All values below are estimates from a machine-learned model of what the named method would give, not calculations or measurements. Some random noise has been added.

Next is the complex formed by S at the O position and an interstitial Cl atom in rutile GeO$_2$, where ML-estimated HSE puts the binding energy (neutral defects, energy released on pairing) at 0.8 eV.
ML-estimated HSE | the Se–Mo complex (Se_O–Mo_i) in sinoite (Si2N2O) | binding energy (positive if they attract) (between neutral defects) | about 0.55 eV
For reference, the ML-estimated HSE pairing energy (neutral defects, positive if bound) for a H–Fe defect pair (H$_{i}$–Fe$_{i}$) in zincblende GaSb (No. 216) is 2.3 eV.
Estimated binding energy (positive if they attract) (between neutral defects) for O on Te's site next to interstitial Sc in zinc-blende CdTe (F-43m) (ML-estimated HSE): about 1.6 eV.
The value we adopt for the ML-estimated HSE binding energy (positive if bound) for neutral defects of Nb_La-Cl_i in rhombohedral lanthanum aluminate (R-3c) is 6.6 eV.
This section concerns the Na–Sc complex (Na_Mo–Sc_Mo) in molybdenite (MoS2) (P6_3/mmc, no. 194), whose pairing energy for neutral pair from neutral constituents (isolated defects minus complex) in ML-estimated HSE is 0.44 eV.
